Output of a DFT surrogate for known or invented materials (not first-principles results).

ML-r2SCAN+rVV10 with HSE06 band edges gives a SrNb₂O₆(101)/Sc₂O₂S(0001) stack an electron barrier from the substrate into the film of -0.7 eV. ML-r2SCAN+rVV10 with HSE06 band edges gives a SrCaSn(100)/W₂O₅(100) [C2/c] stack an electron barrier from the substrate into the film of 0.3 eV.